Rough figures, taken from calculations and perturbed at random

| formula | system | functional | remark | result |
|---|---|---|---|---|
| wurtzite AlN | Zr occupying one Al site next to a single Sc atom replacing Al | approximate HSE06 | - | binding energy for all-neutral constituents 0.2 eV |
| 4H-SiC | substitutional Sc on the Si site immediately neighbouring Ga substituting for Si | approximate HSE06 | - | equilibrium binding energy at the valence band's top 0.44 eV |
| wurtzite GaN | 1NN complex of the S_N substitutional defect with the As-on-N substitution | approximate HSE06 | - | neutral complex dissociation energy -0.1 eV |
| antiferrodistortive SrTiO3 | vacancy on the Sr sublattice next to substitutional Sc on the Ti site | approximate HSE06 | sensitive to the host's soft mode; the perfect host can distort, which the reference lacks; the host may rearrange around Sc_Ti–v_Sr(0); the host may rearrange around v_Sr(0) | binding energy for all-neutral constituents 0.42 eV |